Estimates for ideal, clean interfaces

P6_3/mmc Re(0001)/Cmcm ScGe(010) junction; ML-r²SCAN+rVV10; work of separation 3.07 J m⁻²
Pm-3m FeCo(110)/P2_1/c Pd7Se2(001) junction; ML-r²SCAN+rVV10; work of separation 2.92 J m⁻²
P6_3/mmc C(0001)/P-6m2 WC(10-10) junction; ML-r²SCAN+rVV10; work of separation 0.68 J m⁻²
P2/c MgWO4(010) on Pnma SrCaGe(100); ML-r²SCAN+rVV10; work of separation 0.89 J m⁻²
film of K(110) on Li2O(111) (antifluorite type); ML-r²SCAN+rVV10 (remark: this method failed a lab check: a work of adhesion's change between two substrates); work of separation 0.2 J m⁻²
Im-3m Fe(110)/Amm2 La4O4Se3(110) junction; ML-r²SCAN+rVV10 (remark: this method failed a lab check: work of separation); work of separation 1.6 J m⁻²
Fm-3m Pt(110)/Pbcm PbO(100) junction; ML-r²SCAN+rVV10 (remark: this method failed a lab check: work of separation); work of separation 1.22 J m⁻²
C2/m Ni3Sn4(100)/Fd-3m ZrW2(100) junction; ML-r²SCAN+rVV10; work of separation 4.25 J m⁻²